Machine-learning estimates, not calculations

## film of Fm-3m BaS (100) on Aea2 Si₂CN₄ (100)
ML-r²SCAN+rVV10 results
work of separation: 1.07 J/m²

## film of Pm-3m HoMg (110) on Im-3m W (100)
ML-r²SCAN+rVV10 results
work of separation: 3.68 J/m²

## film of Fd-3m LuRh₂ (111) on P6₃/mmc TaS₂ (0001)
ML-r²SCAN+rVV10 results
work of separation: 2.48 J/m²

## film of Fm-3m HfB₁₂ (100) on Fm-3m ZrN (100)
ML-r²SCAN+rVV10 results
work of separation: 2.93 J/m²

## film of Pm-3n V₃Sn (110) on Pnma Co₂Si (100)
ML-r²SCAN+rVV10 results
work of separation: 6.21 J/m²

## F-43m InSb(111)A on Fm-3m K2SiF6(111)
ML-r²SCAN+rVV10 results
work of separation: 0.24 J/m²

## film of Fm-3m TbAs (100) on I4/mmm MoSi₂ (101)
ML-r²SCAN+rVV10 results
work of separation: 1.72 J/m²

## film of C2/c Ta₆S (001) on Pnma Ni₂Ge (100)
ML-r²SCAN+rVV10 results
work of separation: 4.5 J/m²